Estimated by a model fitted to DFT

## bixbyite indium oxide, complex of F incorporated on the O sublattice and a vanadium interstitial
estimated HSE06 hybrid DFT results
remark: shallow levels aren't counted
(4+/3+) CTL above the VBM: 1.64 eV

## beta-gallium oxide, complex of P incorporated on the Ga sublattice and a vacant Ga site
surrogate HSE06 hybrid DFT results
pairing energy for Fermi energy at mid-gap (> 0 is attractive): 2.56 eV